About these data: all values are estimated by a machine-learned model of the named method and are neither calculated nor measured. Some random noise has been added.

The ML-predicted HSE06 result for the binding energy for neutral defects (positive if bound) of a zinc–sulfur defect pair (Zn(i)–S(i)) in cubic cuprous oxide (Cu2O) (Pn-3m, cubic) is about 2.63 eV.
The ML-predicted HSE06 prediction for the binding energy (positive if they attract) (between neutral defects) of the molybdenum interstitial complexed with the platinum interstitial in cubic scandium oxide (Ia$\bar{3}$, cubic) is 1.02 eV.
Result for Ta on In's site next to interstitial Pd in bixbyite In2O3 (Ia-3), ML-predicted HSE06 level, Eb for neutral defects (positive = bound): 0.0 eV.
If ML-predicted HSE06 is used for a pair of adjacent defects in single-layer WS$_{2}$ comprising the Ni_W substitutional defect and the bismuth-on-S substitution, the resulting complex binding energy (sum of the two neutral formation energies minus that of the neutral pair) is 0.9 eV.
Using ML-predicted HSE06, we find that the binding energy (> 0 is attractive) for neutral pair from neutral constituents for B on Si's site next to interstitial Sc in beta-Si3N4 (P63/m) is 5.1 eV.
ML-predicted HSE06 puts the binding energy (positive if they attract) (between neutral defects) for the N$_{\mathrm{S}}$-Nb$_{\mathrm{Mo}}$ associate in 2H-molybdenum disulfide at 0.30 eV.
